- Ba2Cr7O14 (R-3m), (01-15) surface: ML-r²SCAN surface energy 1.0 J/m2
- I-42d CdSnP2(101) on P63mc InN(11-20): ML-r2SCAN+rVV10 with HSE06 band edges valence offset (film less substrate) 0.9 eV
- PdIn2O5 (C2/c): ML-HSE static dielectric constant 14
- SeRhGa2 (Im-3m): ML-r2SCAN+rVV10 bulk modulus 98 GPa
- Ga2SbSe4(111) surface (P4/nnc): ML-r²SCAN ionization potential 5.7 eV
- TeO2-doped SnO2 glass (23 mol% TeO2): ML-r2SCAN+rVV10 (remark: a learned potential made the glass) Young's modulus 101 GPa
- Os(0001)/W2C(111) stack: ML-r2SCAN+rVV10 (remark: this method failed a lab check) work of separation 4.3 J/m²
- C67Te33 glass (mass density 2.539 g cm⁻³): ML-r²SCAN (remark: a learned potential made the glass) static dielectric constant 16
- ordered Sn0.75Si0.25S2(20-1) surface (Cm), from the bulk band edges: ML-HSE ionization potential 6.9 eV
- SmMgPd (P-62m), single Mg ↔ Sm site swap, charge: 0: ML-r²SCAN energy to exchange two nearby atoms 0.9 eV
- GaAlP2O8 (C2): ML-r²SCAN hole mass 6 m_e
- Pd39Sn2Fe10La (P4/m): ML-r²SCAN bulk modulus 174 GPa
- film of Hf0.5Mg0.5O1.09N0.27 on monolayer MoS2: ML-r2SCAN with hybrid band edges (remark: a learned potential made the glass; this method failed a lab check) electron barrier 2.7 eV
- C20H16N4O4 (P-1): ML-r2SCANh static dielectric constant 4.2
- monolayer phosphorene/Al(100) interface: ML-r2SCAN+rVV10 unrelaxed work of separation 0.7 J/m²
- amorphous Ti79N21: ML-r²SCAN (remark: a learned potential made the glass; the modulus is about 15% above a fully relaxed glass's) Young's modulus 145 GPa